ML-r²SCAN+rVV10 predicts that a (120)-oriented LuV₆S₈ surface in P2/c, No. 13 has a surface energy σ of 1.14 J/m^2.
ML-r²SCAN predicts that a Nb₃Co gate on hafnium oxide (remark: a learned potential made the glass) has an ideal work of separation with unrelaxed surfaces of 3.02 J/m^2.
ML-r²SCAN+rVV10 gives a neutral C vacancy (VC) in C₄H₆S₄ in P2₁/c, No. 14 (C-rich) an energy of formation of 0.07 eV.
ML-r²SCAN+rVV10 with HSE06 band edges predicts that Fd-3m LuRh2(110) on Pnma LaCrO3(001) (remark: this method failed a lab check) has a barrier height Φ_Bn of 1.92 eV.
ML-r²SCAN predicts that MnV₄S₈ in P2₁/m, No. 11 has an ε(0) of 21.4.
ML-r²SCAN gives a (100)-oriented Si₂Zr₂O surface in P4/mmm, No. 123 a surface energy σ of 1.27 J/m^2.
ML-r²SCAN gives Cs₄Zn₃F₁₀ in Ama2, No. 40 an electron effective mass of 0.50 m_e.
ML-r²SCAN with HSE06 band edges gives the interface between CoIn₂ and AlGaN₂(0001̄) (remark: this method failed a lab check) a barrier height Φ_Bn of 2.66 eV.